Calculated results with some random noise added

According to approximate HSE06, interstitial O next to interstitial O in baddeleyite-type HfO2 (remark: O_i–O_i(-4) may not be converged) has a location of ε(-2/-4) above the valence band edge of 2.77 eV.
According to approximate r2SCAN, Sn on Zr moving with a neighbouring V_Zr in ZrN (Fm-3m) (rock-salt) has a hopping barrier for long-range diffusion (in all three dimensions) of 4.43 eV.
At the approximate r2SCAN level, As substituting N and migrating via a N vacancy in the +1 charge state in BN (P63/mmc) (hexagonal) shows a migration energy (within the (0 0 1) plane) of 4.92 eV.
According to approximate r2SCAN, Hf(Al) diffusing via V(Al), q = -2 in wurtzite AlN has a migration enthalpy (in all three dimensions) of 3.1 eV.